Estimates, from a fitted model

Table. ML-estimated c lattice parameter [ångströms].
VRuB (P-62m): 2.89
BaFe2Si9 (P6/mmm): 5.7
Mo0.948Ga0.8968Zr0.0572Ge1.098 (P6222): 8.1
Au8W (I4/mmm): 5.1
Sm3Si3Cu7 (P6_3/m): 5.8
Sr2La2NiTe2O12 (R-3): 20.2
EuBa2As2 (I4/mmm): 12.3
Gd3Mg0.5SiTe0.08S6.92 (P63): 6.0
K2Ca6Mn2Ru2O17 (P6_3/mmc): 14.8
KCuGe2 (P4_2/mmc): 10.2
ZnWF6 (R-3): 14.8
ErAg2Si2 (I4/mmm): 10.8
K2Pt0.3Pd0.7F6 (P-3m1): 5.1
SrMg4Ag2 (P42/mnm): 7.3
Fe(VO3)2 (P-31m): 5.3
FeBePO (P4/nmm): 8.1